Surrogate-model predictions

When P4/mmm TiAl(101) covered by I4/mcm Mo5Si3(110) is calculated with estimated r²SCAN+rVV10, the work of separation is 3.9 J/m². When P-62m Pt2Ge(10-10) on Pnma IrSi(011) is calculated with estimated r²SCAN+rVV10, the work of separation is 2.9 J/m². We ran estimated r²SCAN+rVV10 on Fm-3m Cu(110) covered by Pm-3m LaPb3(100) and found that its work of separation is 2.3 J/m². When P-3m1 Nd2O3(0001) covered by P6_3/mcm Hf5Ge3(0001) is calculated with estimated r²SCAN+rVV10 (remark: this method failed a lab check: work of separation), the work of separation is 1.9 J/m². We ran estimated r²SCAN+rVV10 on I4/mmm NbGa3(101) on P21/m Ir4Si5(100) and found that its work of separation is 3 J/m². We ran estimated r²SCAN+rVV10 on Fd-3m LiZn(111) covered by P4_2/mnm RuO2(101) and found that its work of separation is 2.2 J/m². We ran estimated r²SCAN+rVV10 on Fm-3m Cu(110) on Pa-3 PdAs2(100) and found that its work of separation is 2.2 J/m². We ran estimated r²SCAN+rVV10 on I4/mmm Pa(110) covered by P-31m Ta2N(11-2-1) and found that its work of separation is 4.2 J/m². We ran estimated r²SCAN+rVV10 on P6_3/mmc Pt2Si3(0001) covered by Fm-3m Ag(110) and found that its work of separation is 2 J/m². We ran estimated r²SCAN+rVV10 on P6_3/mmc Dy(10-10) covered by Pnma Ru4Si3(001) and found that its work of separation is 3.8 J/m². When P-62m TaN(10-10) on Im-3m Li(100) is calculated with estimated r²SCAN+rVV10, the work of separation is 3 J/m². When Fm-3m Rh2P(111) on I4/mmm Na2HgO2(001) is calculated with estimated r²SCAN+rVV10 (remark: this method failed a lab check: work of separation), the work of separation is 0.7 J/m². We ran estimated r²SCAN+rVV10 on Pmc2_1 AlInN2(100) [wurtzite (11-20)] covered by Fm-3m Pd(100) (remark: this method failed a lab check: work of separation) and found that its work of separation is 2.6 J/m². We ran estimated r²SCAN+rVV10 on P2_1/m HfS3(001) covered by Fm-3m PbS(110) and found that its work of separation is 0.3 J/m². When Fdd2 Ag2O3(010) covered by Fm-3m K2S(111) is calculated with estimated r²SCAN+rVV10, the work of separation is 1.2 J/m². We ran estimated r²SCAN+rVV10 on Pnma Ca3SiO(001) covered by P2_13 PtAl(110) (remark: this method failed a lab check: work of separation) and found that its work of separation is 2.5 J/m².